ZnMoTeO₆ (P-31c) was studied in ML-HSE06 hybrid DFT, where its ion-clamped dielectric constant equals 5.64.
As₁₆In₁₅TaO₄₈ (R3) was studied in ML-r2SCAN meta-GGA, where its ΔHf equals -1.54 eV/atom.
Nd₀.₆Be₀.₄O₁.₃ on a GaN substrate was studied in ML-r2SCAN with hybrid band edges (remark: a learned potential made the glass; this method failed a lab check; 4f levels left out), where its conduction-band offset ΔEc (Nd₀.₆Be₀.₄O₁.₃ relative to GaN) equals 1.70 eV.
Within ML-r2SCAN meta-GGA, ScTiFeRu3GaZn (R3m) is found to have an estimated band gap of 0.00 eV.
Li on Mg's site in SrMgP3O2N5 (P21/c) was studied in ML-HSE06 hybrid DFT (remark: further charges may be stable), where its (0/-1) thermodynamic transition level above the valence band edge equals 0.48 eV.
Cs₃LaB₂RuClO₇ (P-1) was studied in ML-r2SCAN meta-GGA, where its electron effective mass equals 10.7 m_e.
Within ML-r2SCAN with HSE06 band edges, ZrGa on 3C-SiC(110) (remark: this method failed a lab check) is found to have a barrier height ΦBn of 0.59 eV.
Ti₃AlFe₂CuIr (Fm-3m) was studied in ML-r2SCAN meta-GGA, where its ΔHf equals -0.45 eV/atom.